Estimates, from a fitted model

For each compound: ML-estimated static dielectric constant ε_s; ML-estimated formation enthalpy [eV per atom]; ML-estimated high-frequency relative permittivity; ML-estimated band-gap energy [electron-volts]
Ba9Sr2FeSi5O22: 12.8 -3.22 3.26 2.97
Cr1 O8 Zn5: 10.4 -1.76 4.14 2.38
Ca3 O8 P1 Ta1: 15.6 -3.28 3.26 5.12
Hf0.53Ti0.47PbO3: 360 -2.63 5.8 3.55
Rb6CuO4: 8.7 -1.23 3.17 1.48
As3 Cu5 I1 O9: 8.4 -1.00 4.42 2.03
Co1 Ga2 Mn1 S6: 10.5 -0.82 6.8 1.70
Cl3 Gd1 H4 O11: 5.8 -0.84 2.66 6.38
Fe1 O9 Sr1 Te2: 12.7 -1.68 3.95 2.52
Ba1 Ge1 O5 Sn1: 12.2 -2.39 3.37 3.98
Na₀.₄₂Ag₁.₅₈MoO₄: 9.2 -1.42 4.26 3.15
Ca0.98Sr0.02Co0.92Al0.16Si1.92O6: 8.4 -2.95 2.96 3.98
Cu1 F7 I1 Sr3: 8.3 -3.34 2.63 3.18
Ba5 O15 Sb2 Ta2: 21.1 -2.93 4.08 4.06
Nd2SrO4: 22.0 -3.53 4.17 4.87
Ir₀.₅₆Cr₀.₄₄O₂: 15.7 -1.36 12.7 0.65
Sr₀.₆₄₈Mg₁.₁₅₂Fe₀.₂₂SiO₄: 7.9 -3.15 2.65 3.97
Cs1 F5 H4: 4.63 -1.97 1.75 10.55
Ba2 La1 O6 P1: 17.7 -3.34 3.62 5.68
Ba₂TbNbCe₀.₀₁₇₁Cr₀.₀₀₀₉O₆.₀₄: 41.1 -3.41 4.49 3.68
F6 Fe1 Mn2: 7.4 -2.79 2.21 6.70
Ga1 O6 Sb1 Sr2: 17.1 -2.61 3.80 4.03
Hf1 O4 Sn1: 15.7 -2.93 4.04 4.83
MnSn₀.₄Hf₀.₆O₃: 16.8 -2.65 4.02 3.07
Al1 O6 Sb1 Ti1 (P4₂/mnm): 20.3 -2.68 4.44 3.46
Bi2 Ca1 O6 Pd1 (P2₁/c): 26.5 -1.48 6.8 1.13
Ca2 Mg1 O7 Te2: 10.0 -2.30 3.50 4.13
La1 Se3 V1: 21.8 -1.56 11.8 0.41
R3̄c Fe₁.₇Al₀.₃O₃: 19.3 -1.96 5.8 2.25
Gd2 Hg1 O4: 14.5 -2.88 4.44 3.59
Ga1 Mn2 O6 Sb1: 15.1 -1.99 3.96 2.72
Ba6 Lu1 O15 Ta2 V1: 18.9 -3.28 3.79 3.50